At the ML-r²SCAN+rVV10 level, C24H20N2O10Pb2 in P-1 shows a shear modulus of 8 GPa.